According to ML-r²SCAN, the (010) face of monoclinic Mg9GaO9N (space group Cm, No. 8) has a surface energy per unit area of 1.52 J/m^2.
According to an ML model of the study of adsorption in HSE06+D4 (starting from r2SCAN's structures), the (0001) face of trigonal Pd2GaSi2 (space group P-3m1, No. 164) has an energy of adsorption of hydrogen from D4-corrected HSE06 of -0.19 eV.
At the ML-HSE06 with spin–orbit coupling level, the Al0.75In0.25N/In0.125Al0.75Ga0.125N heterojunction, (0001) orientation, at the in-plane lattice constant of GaN (remark: this method failed a lab check) shows a conduction band step from the first layer to the second layer of 0.43 eV.
According to ML-r²SCAN, the (210) face of tetragonal HfZr2Ge2 (space group P4/mbm, No. 127) has an electron work function of 3.94 eV.